According to ML-DFT-r2SCAN, monoclinic UCo2Al (P21/m) has a magnitude of the spin polarisation of the Fermi-level density of states of 11 %. According to ML-r²SCAN+rVV10, KNaGa2Zr4O12 (P-1) has a modulus of elasticity in tension of 104 GPa.